# Properties predicted by machine learning for possibly hypothetical materials (not simulated directly)

[ML-r2SCAN] Bi8Hg2Ti7Zr3O34 (P-1): formation energy per atom = -2.43 eV/atom
[ML-r2SCAN] Fe2Al4Zr2YN9 (I4): formation energy per atom = -1.27 eV/atom
[ML-r2SCAN] Cr6VNb2Y6 (P3m1): formation energy per atom = 0.17 eV/atom
[ML-r2SCAN] Ga3Zr3Hf3Ba4Si4 (P-6m2): formation energy per atom = -0.53 eV/atom